{"formula": "Si2RhGa", "sg": "P21/m", "xc": "ML-r2SCAN", "colour CIELAB (L*)": 75}
{"formula": "Zr3Sn2GePb4O15", "sg": "Pm", "xc": "ML-r2SCAN", "largest shear d [pC/N]": 46}
{"formula": "BiRhPu", "sg": "Pnma", "xc": "ML-r2SCAN", "width of hyperbolic range [eV]": 0.00}
{"formula": "lead (111) on top of molybdenum disilicide (001)", "xc": "ML-r2SCAN+rVV10", "remark": "this method failed a lab check", "contact angle [degrees]": 0}